compound; space group; case; theory; remark; ε(0/−1) − Ev [eV]
TlAcS2; R-3m, rhombohedral; vacant Tl site; ML-HSE06 hybrid DFT; further charges may be stable; 0.05